Y₁₀Sc₅Fe₁₀Ni₅Bi₆ (C2/m); ML-r²SCAN; Drude plasma energy ħΩ_p: 1.46 eV
FrSmZr6C2O15 (C2/c), Fr vacancy, in the growth that favours it most; ML-r²SCAN with HSE06 band edges (remark: further charges may be stable); formation energy for EF in the middle of the band gap: 0.30 eV
PtGeS₄ (R3̄m), temperature: 300; ML-r²SCAN+rVV10; direction-averaged phonon thermal conductivity of the isotopically pure crystal at room temperature from the Boltzmann transport equation with r2SCAN: 36 W m⁻¹ K⁻¹
La₇YFeCo₄Sn₂ (Pmmm); ML-r²SCAN; predicted Eg: 0.00 eV